monoclinic arsenic monosulfide (As4S4) [P2_1/c], H in an interstitial position | an ML model of the study of a defect (r2SCAN+rVV10, against HSE06's band edges) (remark: further charges may be stable) | defect formation energy at mid-gap under the most favorable growth conditions: 1.54 eV
orthorhombic calcium lanthanum sulphide (CaLa2S4) [Pnma], antisite Ca on the La sublattice, in the growth that favours it most | ML-r2SCAN with HSE06 band edges (remark: further charges may be stable) | formation energy with the Fermi level at midgap: 0.33 eV
monoclinic Cs3ErTe3 [C2/m], Cd in an interstitial position | an ML model of the study of a defect (r2SCAN, against HSE06's band edges) (remark: further charges may be stable) | defect formation energy at mid-gap under the most favorable growth conditions: 1.45 eV
trigonal Ti2SnO6 [P-31m], C substituting for O | an ML model of the study of a defect (r2SCAN, against HSE06's band edges) (remark: further charges may be stable) | defect formation energy at mid-gap under the most favorable growth conditions: 2.25 eV
orthorhombic zinc gallium oxide (ZnGa2O4) [Imma], antisite Zn on the Ga sublattice, in the growth that favours it most | ML-r2SCAN with HSE06 band edges (remark: further charges may be stable) | formation energy with the Fermi level at midgap: 0.76 eV
hexagonal MgBeInAsTe2 [P6_3mc], antisite Mg on the Te sublattice, in the growth that favours it most | ML-r2SCAN with HSE06 band edges (remark: further charges may be stable) | formation energy with the Fermi level at midgap: 2.83 eV
trigonal Cd5Te4Se [P3m1], antisite Cd on the Se sublattice, in the growth that favours it most | ML-r2SCAN with HSE06 band edges (remark: further charges may be stable) | formation energy with the Fermi level at midgap: 1.31 eV
orthorhombic KFeSe2 [Cmc2_1], missing Fe atom, in the growth that favours it most | ML-r2SCAN+rVV10 with HSE06 band edges (remark: further charges may be stable) | formation energy with the Fermi level at midgap: 1.10 eV